{"compound": "Fm-3m CsH(111)/Fm-3m CdO(100) interface", "method": "ML-r²SCAN+rVV10", "remark": "this method failed a lab check", "interfacial work of separation [J/m2]": 0.5}
{"compound": "glassy SiO2–Al2O3–Y2O3 (78 mol% SiO2, 11.6 mol% Al2O3, 10.4 mol% Y2O3)", "method": "ML-r2SCAN", "remark": "a learned potential made the glass", "static relative permittivity": 6.5}
{"compound": "glassy Hf0.8Mg0.2O0.74N0.71", "method": "ML-r²SCAN with HSE06's shift", "remark": "a learned potential made the glass; this method failed a lab check", "predicted optical band gap (Tauc) [eV]": 3.3}
{"compound": "crystalline Hf3ScN4–a-HfO2 interface, with 7 O/nm² at the interface", "method": "ML-r2SCAN", "remark": "a learned potential made the glass", "work of separation W_sep without relaxation [J/m2]": 5.2}
{"compound": "HfPtSi", "space_group": "P-62m", "system": "(10-10) facet", "method": "ML-r2SCAN", "work function [eV]": 4.1}
{"compound": "ScTiO2", "space_group": "P4/mmm", "system": "O vacancy hopping, path: the easiest", "method": "ML-r²SCAN on a learned potential's paths", "E_mig [eV]": 2.1}
{"compound": "largely disordered PtTi–a-HfO2 interface, with 7 O/nm² at the interface", "method": "ML-r2SCAN", "remark": "a learned potential made the glass", "work of separation W_sep without relaxation [J/m2]": 4.1}
{"compound": "glassy Hf43As6Te51 (at.%)", "method": "ML-r²SCAN with HSE06's shift", "remark": "a learned potential made the glass; this method failed a lab check", "predicted optical band gap (Tauc) [eV]": 1.8}